Machine-learning estimates, not calculations

| compound | theory | remark | work of separation (WoS) [J m⁻²] |
|---|---|---|---|
| orthorhombic ZrSi(010)/cubic NaCl(110) | estimated r²SCAN+rVV10 | this method failed a lab check: work of separation | 0.5 |
| tetragonal MoSi$_2$(101)/orthorhombic Zr$_3$AlN(010) | estimated r²SCAN+rVV10 | - | 4.3 |
| Pm-3m KMgF3(100) on I-4 Cu2ZnSnSe4(100) | estimated r²SCAN+rVV10 | - | 0.2 |
| tetragonal SeO$_2$(100)/rhombohedral BiI$_3$(01-12) | estimated r²SCAN+rVV10 | - | 0.2 |